# ML estimates for materials that may not exist (not first-principles results)

Calculations on Cu(001) on MgO(001) (rock salt structure) with ML-r2SCAN+rVV10 with HSE06 band edges yield a Schottky barrier height for electrons of 3.5 eV.